At the ML model of a learned potential level, a-Ge42Te58 (at.%) shows a mass density (ρ) of 5.45 g/cm^3.
According to an ML model of a learned potential, a-Si0.69Ta0.23Y0.08O1.41N0.44 has a mass density (ρ) of 3.98 g/cm^3.
According to an ML model of a learned potential, a-Ta2O5–GeO2–Sc2O3 (52.5 mol% Ta2O5, 33.3 mol% GeO2, 14.2 mol% Sc2O3) has a mass density (ρ) of 5.79 g/cm^3.
According to an ML model of a learned potential, amorphous Sb29As12Se59 has a mass density (ρ) of 4.94 g/cm^3.
At the ML model of a learned potential level, a-Al0.55Si0.27Ta0.18O0.98N0.55 shows a mass density (ρ) of 4.15 g/cm^3.
At the ML model of a learned potential level, a-Ta23Ga16Si19Se42 (at.%) shows a mass density (ρ) of 5.22 g/cm^3.
According to an ML model of a learned potential, a-As29Sb26Te45 (at.%) has a mass density (ρ) of 5.75 g/cm^3.
At the ML model of a learned potential level, a-SiO2–Al2O3–Sc2O3 (56.1 mol% SiO2, 25.2 mol% Al2O3, 18.7 mol% Sc2O3) shows a mass density (ρ) of 2.80 g/cm^3.
At the ML model of a learned potential level, a-SiO2–TiO2 (50 mol% SiO2, 50 mol% TiO2) shows a mass density (ρ) of 2.95 g/cm^3.
At the ML model of a learned potential level, amorphous Si80Ti10Sc10 oxide shows a mass density (ρ) of 2.32 g/cm^3.
According to an ML model of a learned potential, amorphous Sr73Si19Y8 oxide has a mass density (ρ) of 4.18 g/cm^3.
At the ML model of a learned potential level, amorphous Sb20As14Ga24S42 shows a mass density (ρ) of 4.26 g/cm^3.
According to an ML model of a learned potential, a-Al2O3–Sc2O3–SiO2 (47.9 mol% Al2O3, 17.4 mol% Sc2O3, 34.7 mol% SiO2) has a mass density (ρ) of 2.94 g/cm^3.
According to an ML model of a learned potential, a-Ge4As36Te48S12 (at.%) has a mass density (ρ) of 4.97 g/cm^3.
At the ML model of a learned potential level, amorphous As46Y38Al16 oxynitride with 37% N shows a mass density (ρ) of 4.60 g/cm^3.
At the ML model of a learned potential level, a-GaO1.39N0.07 shows a mass density (ρ) of 4.29 g/cm^3.
At the ML model of a learned potential level, a-Ge31As23Te11Se19S16 (at.%) shows a mass density (ρ) of 4.34 g/cm^3.
At the ML model of a learned potential level, amorphous Si81La13Mg6 oxynitride with 20% N shows a mass density (ρ) of 3.07 g/cm^3.
At the ML model of a learned potential level, a-MgO–SiO2–Ta2O5 (50.8 mol% MgO, 45.6 mol% SiO2, 3.6 mol% Ta2O5) shows a mass density (ρ) of 3.16 g/cm^3.
At the ML model of a learned potential level, a-As14Te86 (at.%) shows a mass density (ρ) of 5.75 g/cm^3.
According to an ML model of a learned potential, amorphous Al40Ta35Ga25 oxide has a mass density (ρ) of 5.12 g/cm^3.
At the ML model of a learned potential level, amorphous Ta49Si45Ti6 oxynitride with 23% N shows a mass density (ρ) of 5.06 g/cm^3.
At the ML model of a learned potential level, a-Sb8Te92 (at.%) shows a mass density (ρ) of 6.00 g/cm^3.
At the ML model of a learned potential level, a-Si0.63Al0.37O1.39N0.28 shows a mass density (ρ) of 2.58 g/cm^3.
According to an ML model of a learned potential, amorphous As83Ti17 oxide has a mass density (ρ) of 3.63 g/cm^3.
According to an ML model of a learned potential, amorphous As78Al17Mg5 oxynitride with 10% N has a mass density (ρ) of 3.61 g/cm^3.
At the ML model of a learned potential level, a-Y2O3–GeO2 (46 mol% Y2O3, 54 mol% GeO2) shows a mass density (ρ) of 4.68 g/cm^3.
According to an ML model of a learned potential, a-Y2O3–GeO2–TiO2–Ta2O5 (23.2 mol% Y2O3, 45 mol% GeO2, 22.5 mol% TiO2, 9.3 mol% Ta2O5) has a mass density (ρ) of 4.96 g/cm^3.
At the ML model of a learned potential level, a-Ge34Si13Te10Se43 (at.%) shows a mass density (ρ) of 4.29 g/cm^3.
At the ML model of a learned potential level, a-Ga11Si19Se70 (at.%) shows a mass density (ρ) of 3.61 g/cm^3.
At the ML model of a learned potential level, amorphous Si58Sr28Y14 oxynitride with 6% N shows a mass density (ρ) of 3.45 g/cm^3.
At the ML model of a learned potential level, amorphous Si86Ti14 oxynitride with 12% N shows a mass density (ρ) of 2.42 g/cm^3.